# Approximate values from a learned model for real and hypothetical materials

| Compound | Space group | Functional | Refractive index n (λ = 589 nm) |
|---|---|---|---|
| Cs2LiYBr6 | Fm-3m | ML-r2SCAN+rVV10 shifted to the HSE06 gap | 1.8 |